Machine-learning estimates, not calculations

polar orthorhombic HfO2, interstitial H immediately neighbouring the Fe interstitial
functional: ML-estimated HSE06
association energy for Fe_i(0) + H_i(-1) → Fe_i–H_i(-1): 0.34 eV